Machine-learning estimates, not calculations

[estimated HSE06] cubic CaF2, substitutional Na on the Ca sublattice next to Ta substituting for Ca: binding energy of the -1 complex = 0.14 eV
[ML-HSE06] 3C-SiC, Ag on Si's site next to Cr on Si's site: binding energy (positive if they attract) (Ag_Si(-2) + Cr_Si(0) → Ag_Si–Cr_Si(-2)) = 0.5 eV
[estimated HSE06] alpha-quartz SiO2 (P3221), nearest-neighbour configuration of a single Li interstitial and the O_i defect (remark: shallow levels aren't counted): location of ε(0/-1) above the valence band edge = 3.18 eV
[ML-estimated HSE06] β-Ga2O3 (C2/m), substitutional Sc on the Ga site next to the V_Ga defect: pair binding energy for a Fermi level at the host's own trapped hole's level = -0.61 eV